Neither calculated nor measured, every value below is a machine-learned model's estimate of what the named method would find. Some random noise has been added.

With the ML-estimated HSE06 functional, the neutral binding energy (referenced to the two isolated neutral defects, positive if pairing is favoured) for a complex of C occupying one Si site and a single Li interstitial at nearest-neighbour separation in SiGe (F-43m) works out to about 0.4 eV.
ML-estimated HSE06 predicts the binding energy (energy released when two neutral defects form a neutral pair) for the Zn-on-Ge substitution next to Sc substituting for Ge in SiGe to be 0.7 eV.
The table lists the ML-estimated HSE06 binding energy of the added interstitial for one Co atom in an interstitial position bound to the Se2V cluster in germanium (remark: all defects neutral) as 2.5 eV.
Result for the dopant-decorated vacancy Be4V in germanium after capturing the Pd interstitial, ML-estimated HSE06 level, interstitial trapping energy (energy before capture minus energy after, neutral charge states throughout): about 2.56 eV.
Estimated defect-pair binding energy (all species neutral, positive for attraction) for the nearest-neighbour pair of the N_i defect and Mn substituting for Si in SiGe (F-43m) (ML-estimated HSE06): about 2.1 eV.
The association energy (energy released on pairing, with all species neutral) for a defect pair in SiGe (F-43m) with Zr at a site normally held by Si next to substitutional Al on the Ge site, according to ML-estimated HSE06, is 0.4 eV.
The ML-estimated HSE06 value of the association energy (energy released on pairing, with all species neutral) for a substitutional Cd atom as a nearest neighbour of one Zn atom in an interstitial position in silicon is 1.98 eV.
With exchange and correlation described by ML-estimated HSE06, the sequential binding energy (energy with which the preformed neutral cluster holds one further neutral interstitial) for the Ru interstitial trapped by a vacancy with one P on neighbouring lattice sites in Ge (Fd-3m) is 4.2 eV.
Next is Se substituting for Si with Mo at a site normally held by Si as its nearest neighbour in Si (Fd-3m), where ML-estimated HSE06 puts the pair dissociation energy (energy needed to split the neutral pair into isolated neutral defects) at about 2.02 eV.
The table lists the ML-estimated HSE06 total cluster binding energy for the vacancy-centred Bi2V cluster in silicon (remark: all defects neutral) as 3.92 eV.
Estimated binding energy of the added interstitial for a monovacancy with two Al substituted in its first shell in Ge (Fd-3m) with one S atom in an interstitial position attached (remark: all defects neutral) (ML-estimated HSE06): 4.5 eV.
Here the neutral-pair binding energy (positive when the pair is more stable than its separate neutral parts) for a substitutional Hf atom immediately neighbouring P occupying one Si site in Si is given by ML-estimated HSE06 as 1.2 eV.
The ML-estimated HSE06 number for the neutral-interstitial binding energy of an extra W atom between lattice sites held at the vacancy-dopant cluster Bi2V in Si (Fd-3m) is 2.03 eV.
For the 1NN complex of Cd on a host lattice site with a substitutional Li atom in Ge (Fd-3m), the neutral-state binding energy expected from ML-estimated HSE06 is 1.1 eV.
We consider a complex of one vacancy and three Se and one Si on adjoining lattice sites in Ge (Fd-3m), for which the ML-estimated HSE06 total neutral-cluster binding energy is 6.5 eV.
For a defect pair in SiGe, ordered as zinc blende (the real alloy is random) with an extra N atom between lattice sites next to the Au_Ge substitutional defect, the binding energy (cost of moving the two defects far apart, all species neutral) at the ML-estimated HSE06 level of theory is 1.0 eV.
For Ge containing Ta at an interstitial site and a single Br atom replacing Ge as nearest neighbours, the defect-pair binding energy (all species neutral, positive for attraction) expected from ML-estimated HSE06 is about 2.3 eV.
Checked the ML-estimated HSE06 interstitial binding energy (relative to the existing neutral cluster and a distant neutral interstitial, positive if bound) for the complex formed when Ag at an interstitial site joins the vacancy-centred S2V cluster in silicon and got 3.38 eV.
